compound & space group & system & theory & meta-GGA (r2SCAN) adsorption energy for *H [eV] \\
\hline
ScFeIn & P-1 & (1-12) surface & ML-r²SCAN & -0.9 \\